Estimated by a model fitted to DFT

Calculations on tetragonal FePt(001) on a zinc-blende BeTe(111)A substrate with ML-r2SCAN+rVV10 (remark: this method failed a lab check: work of separation) yield a work of separation (WoS) of 2.2 J/m2. With ML-r2SCAN+rVV10, we obtain for hexagonal ScB₂(0001) on a tetragonal BaSe₃(100) substrate (remark: this method failed a lab check: work of separation) a work of separation (WoS) of 3.83 J/m2. With ML-r2SCAN+rVV10, we obtain for tetragonal NbAs(101) on a hexagonal Nb₂GaC(0001) substrate a work of separation (WoS) of 3.96 J/m2. Calculations on Pnma Pt2Ge3(001) on Fm-3m ThO2(111) with ML-r2SCAN+rVV10 (remark: this method failed a lab check: work of separation) yield a work of separation (WoS) of 0.98 J/m2.